Machine-learning estimates, not calculations

Crystal	Method	Work of separation [J/m²]
cubic Cu3Au (110) on a cubic HoTl (110) substrate	surrogate r2SCAN+rVV10	2.88
orthorhombic Y3Ge5 (001) on a body-centered cubic Na (110) substrate	surrogate r2SCAN+rVV10	1.02